Within ML-r2SCAN and HSE06, Ba5ZnGeB2O12 (space group P-1) is found to have an electronic permittivity of 3.30.
Ta(110) on Nb2C(01−12) (anti-CdI2 structure) was studied in ML-r2SCAN+rVV10 (remark: this method failed a lab check), where its work of separation equals 4.17 J/m².